ML-r2SCAN+rVV10 gives Ag1 K1 O2 Rb2 [Pnnm, #58] a hole eff. mass of 9.8 mₑ. ML-r2SCAN predicts that crystalline Ru3Lu deposited on a-HfO2 (remark: a learned potential made the glass; this method failed a lab check) has an eWF of 4.04 eV.